ML-DFT-r2SCAN predicts that Au4Ag4Te (I4/mmm, No. 139) has a ρ0λ along the best axis of 15 ×10⁻¹⁶ Ω m².

ML-DFT-r2SCAN gives HfNiBi6 (P4/mmm, No. 123) a ρ0λ along the best axis of 15 ×10⁻¹⁶ Ω m².

ML-DFT-r2SCAN predicts that Zn5Te4 (C2/m, No. 12) has a ρ0λ along the best axis of 53 ×10⁻¹⁶ Ω m².

ML-DFT-r2SCAN gives AuCu12Mg7La4 (Cmcm, No. 63) a ρ0λ along the best axis of 15 ×10⁻¹⁶ Ω m².

ML-DFT-r2SCAN gives Ag4TeSe4 (I4/m, No. 87) a ρ0λ along the best axis of 17 ×10⁻¹⁶ Ω m².

ML-DFT-r2SCAN gives Al8IrSr2 (P4/mmm, No. 123) a ρ0λ along the best axis of 15 ×10⁻¹⁶ Ω m².

ML-r²SCAN+rVV10 predicts that La6P2OGe3 (C2/m, No. 12) has a ρ0λ along the best axis of 43 ×10⁻¹⁶ Ω m².

ML-DFT-r2SCAN predicts that Pt3PdMo2 (Pmm2, No. 25) has a ρ0λ along the best axis of 5.8 ×10⁻¹⁶ Ω m².

ML-DFT-r2SCAN gives InAuLiMg (P4mm, No. 99) a ρ0λ along the best axis of 11 ×10⁻¹⁶ Ω m².

ML-DFT-r2SCAN predicts that AlVScSi (Amm2, No. 38) has a ρ0λ along the best axis of 20 ×10⁻¹⁶ Ω m².

ML-DFT-r2SCAN predicts that lanthanum hexaboride (P6_3/mmc, No. 194) has a ρ0λ along the best axis of 15 ×10⁻¹⁶ Ω m².

ML-DFT-r2SCAN predicts that Tl4Al3NiSr2 (P-4m2, No. 115) has a ρ0λ along the best axis of 15 ×10⁻¹⁶ Ω m².

ML-DFT-r2SCAN predicts that Ti5C4N (Immm, No. 71) has a ρ0λ along the best axis of 15 ×10⁻¹⁶ Ω m².

ML-DFT-r2SCAN gives La2AgSr (P21/m) a ρ0λ along the best axis of 25 ×10⁻¹⁶ Ω m².

ML-DFT-r2SCAN predicts that SrNa8 (I4/mmm, No. 139) has a ρ0λ along the best axis of 18 ×10⁻¹⁶ Ω m².

ML-DFT-r2SCAN gives NbCu8La2 (C2/m) a ρ0λ along the best axis of 17 ×10⁻¹⁶ Ω m².

ML-DFT-r2SCAN gives Ru6LaAs4 (Immm, No. 71) a ρ0λ along the best axis of 12 ×10⁻¹⁶ Ω m².

ML-DFT-r2SCAN predicts that PtTi3B2 (P6_3/mmc, No. 194) has a ρ0λ along the best axis of 10 ×10⁻¹⁶ Ω m².

ML-DFT-r2SCAN predicts that Fe4AlY8LaTe5 (Pmmm, No. 47) has a ρ0λ along the best axis of 34 ×10⁻¹⁶ Ω m².

ML-DFT-r2SCAN predicts that Zr3Fe8Sb (R3m) has a ρ0λ along the best axis of 29 ×10⁻¹⁶ Ω m².

ML-DFT-r2SCAN predicts that AlRuNiNb (I-4m2, No. 119) has a ρ0λ along the best axis of 45 ×10⁻¹⁶ Ω m².

ML-DFT-r2SCAN predicts that Ga2Zn3Rh3 (Cmcm, No. 63) has a ρ0λ along the best axis of 11 ×10⁻¹⁶ Ω m².

ML-r²SCAN+rVV10 gives Nb3TiSe8 (R-3m, No. 166) a ρ0λ along the best axis of 14 ×10⁻¹⁶ Ω m².

ML-DFT-r2SCAN gives Mn2CeAsP (I4/m, No. 87) a ρ0λ along the best axis of 40 ×10⁻¹⁶ Ω m².